Estimates for ideal, clean interfaces

With ML-estimated r²SCAN+rVV10, we obtain for orthorhombic NdBO3(101)/tetragonal K2PdCl4(001) a work of separation of 0.45 J/m².